Approximate values from a learned model for possibly hypothetical materials (not calculations)

[ML-DFT-r2SCAN] Pb2TiO(SeO3)2BrF in P21: largest longitudinal component of the piezoelectric stress tensor in any direction = 1.53 C m⁻²
[ML-DFT-r2SCAN] AgAu6Al5 in Cmmm: rms Fermi velocity ⟨v_F²⟩^(1/2) = 11.2 ×10⁵ m/s
[ML-r2SCAN+rVV10] InGa5S8 in Cc: electron effective mass m_e* along the c direction = 0.86 m0
[ML-DFT-r2SCAN] Ba4LaAl5 in C2/m: single-crystal elastic constant C33 = 47 GPa
[ML-DFT-r2SCAN] AgZn14Al in Amm2: bulk modulus = 87 GPa
[ML-r2SCAN shifted to the HSE06 gap + SOC] Na3LaGa2S6 in C2/m: double refraction at long wavelengths = 0.124
[ML-DFT-r2SCAN] AlNi15Sb8Ir15Rh in P4/mmm: N(E_F) including spin-orbit coupling = 0.65 per eV per atom
[ML-r2SCAN+rVV10] Bi4Si3O12 (100) grown on VRh3 (100): d_min (film–substrate) = 1.83 Å
[ML-DFT-r2SCAN] NdOIn in P-62m: single-crystal elastic constant C11 = 127 GPa
[ML-DFT-r2SCAN] AlB2P3 in Imm2, 300 K: constant-volume volumetric heat capacity ρc_v = 1.97 MJ/(m³ K)
[ML-DFT-r2SCAN] Nb2Ag10SeS7F4 in P3m1: intensity of the strongest IR band = 1650 km/mol
[ML-DFT-r2SCAN] CaY2Ru2 in Cmcm: product of electrical resistivity ρ and carrier mean free path λ = 19.9 ×10⁻¹⁶ Ω m²
[ML-DFT-r2SCAN] ZrPdAl in Cmcm: Q_LSP (−ε′/ε″) at 633 nm = 0.11
[ML-r2SCAN+U shifted to the HSE06 gap] Ca3Cr3(VO4)4 in P-1: direct contribution to the absorption coefficient at 589 nm = 0.0 per μm
[ML-r2SCAN+rVV10] amorphous Al53Ti25Si22 oxide (remark: a learned potential made the glass): average coordination number of the cations = 4.63
[ML-DFT-r2SCAN] MgInAl in Cm: ε_2 at 0.5 eV excluding the intraband (Drude) term = 133
[ML-r2SCAN+rVV10] Fd-3m LaRh2(111) on Fddd TiGe2(111): d_min (film–substrate) = 2.37 Å
[ML-DFT-r2SCAN] Sr3MoO6 in C2/m: minimum lattice thermal conductivity = 0.99 W m-1 K-1
[ML-r2SCAN+U] MnZrPb4O12 in P-1: ΔE to next CB (same spin) = 0.81 eV
[ML-r2SCAN+U] Mg2CO4 in Imma: Θ_D from the first moment of the phonon DOS = 1032 K
[ML-DFT-r2SCAN] Sr8CuIn2 in P-1: magnetic moment = 0.058 μB/atom
[ML-r2SCAN+rVV10] PdF4 (010) grown on PbI2 (0001) [4H polytype]: d_min (film–substrate) = 2.72 Å
[ML-DFT-r2SCAN] Ba3Zn4Ir3Rh2 in P-3c1: mean sound velocity v_m = 1.91 km s⁻¹
[ML-DFT-r2SCAN] Li3NbAl2C2 in P3m1: product of electrical resistivity ρ and carrier mean free path λ = 21.7 ×10⁻¹⁶ Ω m²
[ML-DFT-r2SCAN] MnAl3As4 in I-42m: energy of cohesion = 3.63 eV/atom
[ML-DFT-r2SCAN] Y7Ta12Co14Sn in P4/mmm: formation energy per atom including spin-orbit coupling = -0.17 eV/atom
[ML-r2SCAN+rVV10] LaCu2GaP in I4mm: relative change in magnetic moment per unit volumetric strain, (dM/M)/(dV/V) = 0.53
[ML-r2SCAN shifted to the HSE06 gap] ZnBrO3 in P-1: double refraction at long wavelengths = 0.28
[ML-DFT-r2SCAN] K8La4CdPt3 in Cmcm: ε_2 at 0.5 eV excluding the intraband (Drude) term = 52
[ML-DFT-r2SCAN] Y5Cu4Ga in P4/mmm: D(E_F) = 0.591 per eV per atom
[ML-DFT-r2SCAN] CeOs4P12 in Im-3: F_vib including zero-point energy at 298 K = 24 meV atom⁻¹
[ML-DFT-r2SCAN] CaTi2As in P63/mmc, point defect V_Ca^0, under calcium-rich conditions: change in net magnetic moment = 0.00 μB